Rough figures, taken from calculations and perturbed at random

Within approximate HSE, the (Hf$_\text{Ga}$ + Mg$_\text{Ga}$) complex in β-Ga$_{2}$O$_{3}$ in #12 is found to have a binding energy E$_{b}$ for Hf$_\text{Ga}$[+1] + Mg$_\text{Ga}$[-1] ⇌ (Hf$_\text{Ga}$–Mg$_\text{Ga}$)[0] (energy cost of separating the pair) of 0.78 eV.
The (F$_\text{O}$ + Sr$_\text{La}$) complex in rhombohedral LaAlO$_{3}$ was studied in approximate HSE, where its binding energy E$_{b}$ for neutral defects (energy cost of separating the pair) equals 5.63 eV.
Al on Hf's site next to Nb on Hf's site in monoclinic HfO2 in P21/c was studied in approximate HSE, where its binding energy E$_{b}$ for neutral defects (energy cost of separating the pair) equals 3.52 eV.
Be on Ga's site next to a vacancy of Ga in wurtzite GaN in P63mc was studied in approximate HSE (remark: Be_Ga–v_Ga can rearrange into a lower defect), where its binding energy E$_{b}$ for Be$_\text{Ga}$[-1] + Vac$_\text{Ga}$[-2] ⇌ (Be$_\text{Ga}$–Vac$_\text{Ga}$)[-3] (energy cost of separating the pair) equals -0.62 eV.
Within approximate HSE, the (Li$_\text{Zn}$ + N$_\text{O}$) complex in B4 ZnO (remark: the host may rearrange around Li_Zn–N_O(+2); Li_Zn probably holds its hole too weakly here; the host may rearrange around N_O(+3)) is found to have a binding energy E$_{b}$ for Li$_\text{Zn}$[-1] + N$_\text{O}$[+3] ⇌ (Li$_\text{Zn}$–N$_\text{O}$)[+2] (energy cost of separating the pair) of 2.25 eV.
The (Li$_\text{Mg}$ + H$_\text{i}$) complex in periclase (MgO) was studied in approximate HSE, where its binding energy E$_{b}$ for Li$_\text{Mg}$[-1] + H$_\text{i}$[+1] ⇌ (Li$_\text{Mg}$–H$_\text{i}$)[0] (energy cost of separating the pair) equals 1.22 eV.
Within approximate HSE, F on O's site next to F on O's site in alpha-Al2O3 in R-3c is found to have a binding energy E$_{b}$ for F$_\text{O}$[-1] + F$_\text{O}$[-1] ⇌ (F$_\text{O}$–F$_\text{O}$)[-2] (energy cost of separating the pair) of 1.41 eV.
The (Ga$_\text{Si}$ + Si$_\text{C}$) complex in 4H-SiC in #186 was studied in approximate HSE (remark: Ga_Si–Si_C can rearrange into a lower defect), where its binding energy E$_{b}$ for Ga$_\text{Si}$[-1] + Si$_\text{C}$[0] ⇌ (Ga$_\text{Si}$–Si$_\text{C}$)[-1] (energy cost of separating the pair) equals -0.36 eV.